Estimates from a network trained on simulations for real and hypothetical materials (not calculations).

ML-RPBE run on rhombohedral CeMoN2 (R-3m, no. 166), (0001) surface finished: adsorption energy of H by RPBE = -0.64 eV
ML-r2SCAN+U run on orthorhombic CaMnZr2O6 (Pnma, no. 62), absolute temperature 300 K finished: isotopically pure lattice thermal conductivity = 3.6 W/(m K)